Surrogate-model predictions

Calculations on Ti occupying one Ge site and P substituting for O side by side in rutile GeO2 (P42/mnm) with estimated HSE06 yield a stabilization energy of the pair in P_O(0) + Ti_Ge(0) → P_O–Ti_Ge(0) of -0.19 eV.
Calculations on the Re_B–V_B complex in charge state -1 in BN (F-43m) (zinc-blende) with ML-estimated r2SCAN yield a migration enthalpy of 3.99 eV.
Calculations on the Ca_Ga-Nb_Ga pair in ZB GaAs with ML-HSE06 yield a binding energy associated with Ca_Ga(-1) + Nb_Ga(+1) → Ca_Ga–Nb_Ga(0) of 0.37 eV.
With ML-predicted HSE06, we obtain for the Al_Hf substitutional defect and Hf at an interstitial site side by side in HfO2 (Pca21) a binding energy (positive if they attract) (Al_Hf(-1) + Hf_i(+2) → Al_Hf–Hf_i(+1)) of 1.44 eV.
Calculations on a nearest-neighbor pair of N substituting for C and K in place of one C atom in 4H-SiC (P63mc) with surrogate HSE06 yield a binding energy (positive if they attract) (K_C(+1) + N_C(+1) → K_C–N_C(+2)) of 0.45 eV.
Calculations on interstitially diffusing H in charge state -1 in Ga2O3 (β-phase) with estimated HSE06 yield a long-range migration barrier of 0.95 eV.
Calculations on the first-neighbour pair formed by interstitial Ga and an interstitial Be atom in wurtzite GaN (P63mc) with surrogate HSE06 yield a charge-conserving binding energy for Be_i(+2) + Ga_i(+1) + 2 e⁻ → Be_i–Ga_i(+1) of 0.7 eV.
Calculations on the -1 state of interstitial B in LaAlO3 (rhombohedral) with estimated r2SCAN yield a migration enthalpy of 1.64 eV.
Calculations on the Ba_Ta-V_Ta pair in TaN (P-6m2) (WC-type) with surrogate r2SCAN yield a migration energy of 4.14 eV.
Calculations on the nearest-neighbour configuration of one Fe atom in an interstitial position and the S-on-As substitution in In0.5Ga0.5As, with In and Ga in alternate (001) planes (the real alloy is mostly random) with ML-HSE06 yield a binding energy associated with S_As(+1) + Fe_i(0) → S_As–Fe_i(+1) of 0.06 eV.
Calculations on substitutional Ga on the Ti site next to a single Zn atom replacing Ti in antiferrodistortive SrTiO3 with ML-HSE06 yield a binding energy in the neutral charge state of 0.47 eV.
Calculations on Sn substituting for Si adjacent to Zn at a site normally held by Si in α-quartz SiO2 with ML-estimated HSE06 yield a binding energy of the pair in charge state -1 of 0.27 eV.
Calculations on a C interstitial beside a Mg_Zn substitution in B4 ZnO with ML-predicted HSE06 (remark: shallow levels aren't counted) yield a transition level above valence band (+1/0) of 1.8 eV.
Calculations on diffusing Si interstitials [+1] in zinc-blende CdTe with surrogate HSE06 yield an activation energy for migration of 0.7 eV.
Calculations on a F interstitial beside Al in place of one Mg atom in MgO (Fm-3m) with ML-estimated HSE06 (remark: shallow levels aren't counted) yield a ε(+1/0) above the valence band maximum of 0.69 eV.
Calculations on the Cl_N-Sn_Al complex in wurtzite AlN with estimated HSE06 (remark: shallow levels aren't counted) yield a location of ε(+3/+1) above the valence band edge of 2.77 eV.
With ML-estimated r2SCAN, we obtain for interstitial W with charge +2 in Si (diamond-cubic) a diffusion barrier of 1.63 eV.
With ML-HSE06, we obtain for the nearest-neighbour pair of Zr substituting for Si and Ti on the Si sublattice in sinoite (Si2N2O) a neutral complex dissociation energy of 0.22 eV.
With estimated HSE06, we obtain for a complex of a single W atom replacing Zr and a single H interstitial at nearest-neighbour separation in m-ZrO2 a complex binding energy for total charge +2 of -0.02 eV.
Calculations on Zr on Al's site next to interstitial Ni in θ-Al2O3 with surrogate HSE06 yield a charge-conserving binding energy for Zr_Al(-1) + Ni_i(0) → Zr_Al–Ni_i(-1) of 0.96 eV.
With ML-HSE06, we obtain for a nearest-neighbor pair of a Sn_Ti substitution and Cl in place of one O atom in rutile TiO2 a binding energy associated with Cl_O(+3) + Sn_Ti(0) → Cl_O–Sn_Ti(+3) of -0.17 eV.
Calculations on Ga on La's site next to Zn on La's site in hexagonal La2O3 with ML-estimated HSE06 yield a binding energy evaluated at mid-gap of 0.31 eV.
With ML-HSE06, we obtain for the nearest-neighbour configuration of K on the Mo sublattice and a vacant Mo site in 2H-MoS2 (P63/mmc) a fixed-charge binding energy (q = -3) of 2.05 eV.